Ga₃Si₆N₁₁(112̄0) in P6̄2m, #189; ML-r²SCAN; ionization energy 5.69 eV
Na4Ac3LaH8N8 in P21, (101) surface; ML-r²SCAN; ionization energy 2.90 eV
NiCu₃Cr₂O₇(320) in P2/m, #10; ML-r²SCAN; ionization energy 4.92 eV
anhydrous magnesium sulfate(210) in I4₁/amd, #141; ML-r²SCAN; ionization energy 8.05 eV
AlInLi₂S₄(211) in I4̄, #82; ML-r²SCAN; ionization energy 6.03 eV
Ag2HgZrO4 in Pc, (010) surface; ML-r2SCAN+rVV10; ionization energy 5.74 eV
SnTlF₅(100) in P2₁2₁2₁, #19; ML-r²SCAN; ionization energy 7.82 eV
NiZnSb₂O₅(101̄) in P2₁/c, #14; ML-r2SCAN+U+rVV10; ionization energy 5.83 eV